We used a machine-learned model to estimate what the named method would give for every value below; these are not calculations or measurements. Some random noise has been added.

For the 1NN complex of an extra Mn atom between lattice sites with a single Zn atom replacing Si in orthorhombic Si2N2O (remark: all defects neutral), we find the estimated HSE06 defect-defect binding energy to be 5.7 eV.
Turning to Y(0001) in contact with anti-CdI2-type Ta2C(01-11) across an interface containing 7.2e14 atoms/cm² of N (remark: not checked against measurements), the estimated r2SCAN work of separation (relaxed separated slabs minus the joined interface, per unit area, with the impurity on its preferred side) amounts to about 2.2 J/m2.
Going by estimated r2SCAN+rVV10, the relaxed work of adhesion for the Cu(111)/B-ended aluminium diboride-type TaB2(0001) boundary decorated with P at 0.38 monolayer coverage (remark: this method has passed no lab check, and failed one on pairs that react) should be 1.37 J/m2.
Property: film-substrate work of separation (including relaxation, with the impurity remaining on the surface where it is more stable); system: the CoAl(110)/Mo-ended A15-type Mo3Si(001) stack with an amount of Cl equivalent to 0.62 ML between the layers (remark: not checked against measurements); estimated r2SCAN value: 0.48 J/m2.
The value we adopt for the estimated HSE06 pair binding energy (neutral charge states, negative if unbound) of an extra Cl atom between lattice sites paired with the S-on-Si substitution at nearest-neighbour distance in Si (Fd-3m) is 2.13 eV.
In estimated r2SCAN, the segregation energy (energy change on moving the dopant from inside the semiconductor to its most stable interface site) associated with a single S interstitial at the interface between Zr5Pb3 and Si(001) (remark: an idealized interface) is -3.46 eV.
Estimated r2SCAN+rVV10 | Sb(0001) on B-ended HfB2(0001) (aluminium diboride structure) with 1.3e15 Al atoms per square centimetre where the two meet (remark: this method has passed no lab check, and failed one on pairs that react) | relaxed work of separation | 1.4 J/m²
As for the first-neighbour pair formed by Mo substituting for Zr and a single vanadium interstitial in monoclinic ZrO2, the association energy (energy released on pairing, with all species neutral) with estimated HSE06 comes out at 4.3 eV.
Note on Tl(0001) on TaSi2(10-11) (C40 structure) with Mn impurities at 4.1e14 cm⁻² between them (remark: not checked against measurements): impurity-modified work of separation with estimated r2SCAN is 1.4 J/m2.
Estimated HSE06 pair binding strength (energy by which the neutral pair lies below its separate neutral constituents) for substitutional In on the Ge site as a nearest neighbour of Al substituting for Si in SiGe (F-43m): 0.1 eV.
For a system consisting of an interstitial Mn atom at the interface of Si(111) with an overlayer of Yb3Ge5 (remark: an idealized interface), the estimated r2SCAN best-site segregation energy is -1.1 eV.
For Ru(0001)/rock salt-type MgO(110) with 8.0e14 atoms/cm² of F between film and substrate (remark: not checked against measurements), estimated r2SCAN gives the work of separation as 2.1 J/m².
Turning to the interface between Pd(001) and fluorite-type CdF2(111) containing 6.4 atoms/nm² of S (remark: this method failed a lab check: a work of adhesion's change between two substrates), the estimated r2SCAN+rVV10 relaxed separation work (lower of the values for leaving the impurity on the film or on the substrate) amounts to 0.6 J/m2.
Evaluating the segregation energy for the S_i defect at the boundary between Si(111) and a film of ScPd3 (remark: an idealized interface) with estimated r2SCAN gives -2.33 eV.
